Neural-network predictions (not simulated directly).

La0.5Y0.5Al0.25Sc0.75O3/BaSnO3 heterojunction on a (001) NdGaO3 substrate by an ML model of a dielectric-dependent hybrid + SOC (remark: this method failed a lab check) -> conduction band offset E_c(BaSnO3) − E_c(La0.5Y0.5Al0.25Sc0.75O3) -3.36 eV
PbGe0.75Hf0.25O3/SrHfO3 heterojunction on a (001) LaYO3 substrate by an ML model of a dielectric-dependent hybrid + SOC (remark: this method failed a lab check) -> conduction band offset E_c(SrHfO3) − E_c(PbHf0.25Ge0.75O3) 2.66 eV
NaSbO3/LaAlO3 heterojunction on a (001) CaTiO3 substrate by an ML model of a dielectric-dependent hybrid + SOC (remark: this method failed a lab check) -> conduction band offset E_c(LaAlO3) − E_c(NaSbO3) 2.62 eV
Ag0.5K0.5NbO3/La0.5Y0.5Al0.75Sc0.25O3 heterojunction on a (001) BaTiO3 substrate by an ML model of a dielectric-dependent hybrid + SOC (remark: this method failed a lab check) -> conduction band offset E_c(La0.5Y0.5Al0.75Sc0.25O3) − E_c(K0.5Ag0.5NbO3) 3.43 eV
PbHfO3/BiLuO3 heterojunction on a (001) CaZrO3 substrate by an ML model of a dielectric-dependent hybrid + SOC (remark: this method failed a lab check) -> conduction band offset E_c(BiLuO3) − E_c(PbHfO3) 0.81 eV
β-In1.25Sc0.75O3/β-Ga1.5Al0.5O3 heterojunction on a (001) β-Al0.25Ga1.75O3 substrate by an ML model of a dielectric-dependent hybrid + SOC (remark: this method failed a lab check) -> conduction band offset E_c(β-Al0.5Ga1.5O3) − E_c(β-Sc0.75In1.25O3) 0.46 eV
β-Ga1.25Al0.75O3/β-In0.5Al1.5O3 heterojunction on a (010) β-In0.25Ga1.75O3 substrate by an ML model of a dielectric-dependent hybrid + SOC (remark: this method failed a lab check) -> conduction band offset E_c(β-Al1.5In0.5O3) − E_c(β-Al0.75Ga1.25O3) 0.11 eV
Sr0.5Ca0.5HfO3/La0.5Bi0.5Ga0.25Sc0.75O3 on SrTiO3(001) by an ML model of a dielectric-dependent hybrid + SOC (remark: this method failed a lab check) -> conduction band offset E_c(La0.5Bi0.5Ga0.25Sc0.75O3) − E_c(Sr0.5Ca0.5HfO3) -1.37 eV
Bi0.5Y0.5InO3/KTaO3 heterojunction on a (001) LaGaO3 substrate by an ML model of a dielectric-dependent hybrid + SOC (remark: this method failed a lab check) -> conduction band offset E_c(KTaO3) − E_c(Y0.5Bi0.5InO3) -1.39 eV
Ca0.5Pb0.5Zr0.5Hf0.5O3/La0.5Bi0.5Al0.25In0.75O3 heterojunction on a (001) Ca0.5Pb0.5HfO3 substrate by an ML model of a dielectric-dependent hybrid + SOC (remark: this method failed a lab check) -> conduction band offset E_c(La0.5Bi0.5Al0.25In0.75O3) − E_c(Ca0.5Pb0.5Zr0.5Hf0.5O3) -0.79 eV
β-Al0.5In0.25Ga1.25O3/β-AlGaO3 on β-Al1.25In0.25Ga0.5O3(001) by an ML model of a dielectric-dependent hybrid + SOC (remark: this method failed a lab check) -> conduction band offset E_c(β-AlGaO3) − E_c(β-Al0.5In0.25Ga1.25O3) 0.77 eV
CaHfO3/Sr0.5Ca0.5Zr0.5Hf0.5O3 heterojunction on a (001) La0.5Bi0.5ScO3 substrate by an ML model of a dielectric-dependent hybrid + SOC (remark: this method failed a lab check) -> conduction band offset E_c(Sr0.5Ca0.5Zr0.5Hf0.5O3) − E_c(CaHfO3) -0.51 eV